Surrogate-model predictions.

Si(110)–Pt3In interface, with interfacial W by ML-r2SCAN -> interface energy -0.6 J/m²
Si2BC2As (space group Cmc21), (110) slab by ML-r²SCAN+rVV10 -> ionization potential 5.4 eV